Learned estimates of DFT results for materials that may not exist.

Compound & Functional & Remark & Electron barrier from the first layer into the second [eV] \\
\hline
junction between BiGaO$_3$ and NaSb$_{0.75}$Ta$_{0.25}$O$_3$, strained to KTaO$_3$ (001) & an ML model of a dielectric-dependent hybrid+SOC & this method failed a lab check & -0.7 \\
junction between β-Al$_{0.25}$In$_{0.5}$Ga$_{1.25}$O$_3$ and β-Al$_{0.75}$In$_{0.5}$Ga$_{0.75}$O$_3$, strained to β-Ga$_2$O$_3$ ($\bar{2}$01) & an ML model of a dielectric-dependent hybrid+SOC & this method failed a lab check & 0.2 \\
junction between β-Ga$_{1.25}$Al$_{0.75}$O$_3$ and β-Al$_{1.5}$In$_{0.25}$Ga$_{0.25}$O$_3$, strained to β-Al$_{0.25}$Ga$_{1.75}$O$_3$ ($\bar{2}$01) & an ML model of a dielectric-dependent hybrid+SOC & this method failed a lab check & 0.4 \\
junction between Ba$_{0.5}$Pb$_{0.5}$Hf$_{0.5}$Ti$_{0.5}$O$_3$ and Pb$_{0.5}$Ba$_{0.5}$TiO$_3$, strained to Ca$_{0.5}$Pb$_{0.5}$HfO$_3$ (001) & an ML model of a dielectric-dependent hybrid+SOC & this method failed a lab check & -0.8 \\
junction between Ag$_{0.5}$K$_{0.5}$TaO$_3$ and Bi$_{0.5}$Y$_{0.5}$ScO$_3$, strained to Sr$_{0.5}$Pb$_{0.5}$SnO$_3$ (001) & an ML model of a dielectric-dependent hybrid+SOC & this method failed a lab check & 1.2 \\
junction between PbHfO$_3$ and KSb$_{0.5}$Ta$_{0.5}$O$_3$, strained to La$_{0.5}$Bi$_{0.5}$In$_{0.5}$Lu$_{0.5}$O$_3$ (001) & an ML model of a dielectric-dependent hybrid+SOC & this method failed a lab check & -0.1 \\
junction between β-Ga$_{1.5}$In$_{0.5}$O$_3$ and β-Al$_{1.5}$In$_{0.25}$Ga$_{0.25}$O$_3$, strained to β-Ga$_2$O$_3$ ($\bar{2}$01) & an ML model of a dielectric-dependent hybrid+SOC & this method failed a lab check & 1.2 \\
junction between β-Ga$_{1.75}$In$_{0.25}$O$_3$ and β-Al$_{1.25}$In$_{0.25}$Ga$_{0.5}$O$_3$, strained to β-Al$_{0.75}$Ga$_{1.25}$O$_3$ ($\bar{2}$01) & an ML model of a dielectric-dependent hybrid+SOC & this method failed a lab check & 0.8 \\
β-Al0.25In0.5Ga1.25O3/β-Ga2O3 on β-In0.25Ga1.75O3(001) & an ML model of a dielectric-dependent hybrid+SOC & this method failed a lab check & 0.1 \\
junction between KSb$_{0.75}$Ta$_{0.25}$O$_3$ and KSb$_{0.5}$Ta$_{0.5}$O$_3$, strained to KNb$_{0.25}$Sb$_{0.75}$O$_3$ (001) & an ML model of a dielectric-dependent hybrid+SOC & this method failed a lab check & 2.0 \\
SrHfO3/BiScO3 on Sr0.5Pb0.5Sn0.5Ti0.5O3(001) & an ML model of a dielectric-dependent hybrid+SOC & this method failed a lab check & -1.6 \\
junction between Ag$_{0.5}$Na$_{0.5}$TaO$_3$ and Sr$_{0.5}$Ba$_{0.5}$TiO$_3$, strained to K$_{0.5}$Ag$_{0.5}$TaO$_3$ (001) & an ML model of a dielectric-dependent hybrid+SOC & this method failed a lab check & -0.4 \\
junction between LaGaO$_3$ and Ag$_{0.5}$K$_{0.5}$TaO$_3$, strained to La$_{0.5}$Bi$_{0.5}$ScO$_3$ (001) & an ML model of a dielectric-dependent hybrid+SOC & this method failed a lab check & -1.6 \\
junction between SrSnO$_3$ and YLuO$_3$, strained to BaSn$_{0.5}$Ti$_{0.5}$O$_3$ (001) & an ML model of a dielectric-dependent hybrid+SOC & this method failed a lab check & 3.2 \\
junction between PbSnO$_3$ and La$_{0.5}$Bi$_{0.5}$Lu$_{0.5}$Y$_{0.5}$O$_3$, strained to SrTiO$_3$ (001) & an ML model of a dielectric-dependent hybrid+SOC & this method failed a lab check & 1.2 \\
junction between β-Al$_{0.5}$In$_{0.25}$Ga$_{1.25}$O$_3$ and β-Ga$_{1.5}$Al$_{0.5}$O$_3$, strained to β-Al$_{1.25}$In$_{0.25}$Ga$_{0.5}$O$_3$ (001) & an ML model of a dielectric-dependent hybrid+SOC & this method failed a lab check & 0.2 \\
junction between β-Al$_{0.5}$In$_{0.25}$Ga$_{1.25}$O$_3$ and β-In$_{0.25}$Al$_{0.75}$GaO$_3$, strained to β-Ga$_2$O$_3$ (010) & an ML model of a dielectric-dependent hybrid+SOC & this method failed a lab check & 0.3 \\
Ba0.5Pb0.5TiO3/KTa0.5Sb0.5O3 on KTaO3(001) & an ML model of a dielectric-dependent hybrid+SOC & this method failed a lab check & 1.1 \\
β-Al0.25In0.5Ga1.25O3/β-Al0.75Ga1.25O3 on β-AlGaO3(001) & an ML model of a dielectric-dependent hybrid+SOC & this method failed a lab check & 1.0 \\
junction between β-AlGa$_{0.75}$In$_{0.25}$O$_3$ and β-Ga$_{0.5}$Al$_{1.5}$O$_3$, strained to β-Al$_{0.25}$Ga$_{1.75}$O$_3$ (010) & an ML model of a dielectric-dependent hybrid+SOC & this method failed a lab check & 0.9 \\
junction between PbTi$_{0.5}$Zr$_{0.5}$O$_3$ and Sr$_{0.5}$Ca$_{0.5}$Zr$_{0.5}$Hf$_{0.5}$O$_3$, strained to LaAl$_{0.75}$Sc$_{0.25}$O$_3$ (001) & an ML model of a dielectric-dependent hybrid+SOC & this method failed a lab check & 1.7 \\
LaAlO3/NaSbO3 on GdScO3(001) & an ML model of a dielectric-dependent hybrid+SOC & this method failed a lab check & -3.0 \\
CaSnO3/SrZr0.75Ge0.25O3 on CaSnO3(001) & an ML model of a dielectric-dependent hybrid+SOC & this method failed a lab check & 1.5 \\
junction between Sr$_{0.5}$Ba$_{0.5}$HfO$_3$ and BiGa$_{0.25}$Al$_{0.75}$O$_3$, strained to NdScO$_3$ (001) & an ML model of a dielectric-dependent hybrid+SOC & this method failed a lab check & -2.0 \\
junction between BaSnO$_3$ and PbHf$_{0.5}$Zr$_{0.5}$O$_3$, strained to BaSn$_{0.5}$Ge$_{0.5}$O$_3$ (001) & an ML model of a dielectric-dependent hybrid+SOC & this method failed a lab check & 1.1 \\
junction between CaGe$_{0.5}$Zr$_{0.5}$O$_3$ and NaTaO$_3$, strained to LSAT (001) & an ML model of a dielectric-dependent hybrid+SOC & this method failed a lab check & -2.1 \\
junction between CaSnO$_3$ and SrSn$_{0.75}$Zr$_{0.25}$O$_3$, strained to PrScO$_3$ (001) & an ML model of a dielectric-dependent hybrid+SOC & this method failed a lab check & 0.9 \\
junction between BiSc$_{0.5}$Al$_{0.5}$O$_3$ and KTaO$_3$, strained to SrHf$_{0.25}$Ti$_{0.75}$O$_3$ (001) & an ML model of a dielectric-dependent hybrid+SOC & this method failed a lab check & -0.2 \\
β-Al0.25In0.5Ga1.25O3/β-Al0.75In0.5Ga0.75O3 on β-Ga2O3(010) & an ML model of a dielectric-dependent hybrid+SOC & this method failed a lab check & 0.3 \\
junction between KNb$_{0.25}$Ta$_{0.75}$O$_3$ and CaZrO$_3$, strained to Ba$_{0.5}$Pb$_{0.5}$TiO$_3$ (001) & an ML model of a dielectric-dependent hybrid+SOC & this method failed a lab check & 2.5 \\
junction between β-In$_{0.25}$Al$_{0.75}$GaO$_3$ and β-In$_{0.5}$Al$_{1.5}$O$_3$, strained to β-Al$_{0.75}$Ga$_{1.25}$O$_3$ ($\bar{2}$01) & an ML model of a dielectric-dependent hybrid+SOC & this method failed a lab check & 0.5 \\
junction between β-Ga$_2$O$_3$ and β-AlGaO$_3$, strained to β-Al$_{1.5}$In$_{0.5}$O$_3$ ($\bar{2}$01) & an ML model of a dielectric-dependent hybrid+SOC & this method failed a lab check & 0.8 \\